Surrogate-model predictions

When B migration by the interstitial mechanism in Y2O3 (Ia-3) (bixbyite, charge +1) is calculated with ML-estimated r2SCAN, the migration barrier is 1.58 eV. When the Sr_Cd–V_Cd complex in the -2 charge state in CdTe (zinc-blende) is calculated with ML-HSE06, the migration barrier is 1.52 eV. We ran ML-predicted r2SCAN on Mg migration by the interstitial mechanism in HfO2 (P21/c) (monoclinic, charge 0) and found that its migration barrier is 2.35 eV. When substitutional Mg on the Zn sublattice diffusing with a Zn vacancy, q = -2 in ZnTe (zinc-blende) is calculated with ML-predicted HSE06, the migration enthalpy is 1.28 eV. When Y_B with a neighbouring V_B [-3] in BAs (zinc-blende) is calculated with estimated HSE06, the hopping barrier for long-range diffusion is 3.99 eV. When Ta interstitial in the +5 charge state in MoS2 (P63/mmc) (bulk 2H) is calculated with ML-predicted r2SCAN, the migration energy is 1.55 eV. We ran estimated r2SCAN on C-site Sn with an adjacent C vacancy in TiC (rock-salt) and found that its diffusion barrier is 5.83 eV. We ran estimated HSE06 on Se(i)^+1 in GeO2 (rutile) and found that its migration barrier is 0.78 eV. When interstitially diffusing Si, q = +2 in ZnS (F-43m) (zinc-blende) is calculated with surrogate r2SCAN, the long-range migration barrier is 0.89 eV. When mobile interstitial Sb in charge state +3 in AlN (wurtzite) is calculated with estimated r2SCAN, the migration energy is 2.14 eV. We ran surrogate r2SCAN on mobile interstitial As carrying total charge -1 in ZnSe (zinc-blende) and found that its migration barrier is 0.69 eV. We ran estimated r2SCAN on the +2 state of interstitial Be atoms in bixbyite Sc2O3 and found that its migration enthalpy is 1.81 eV.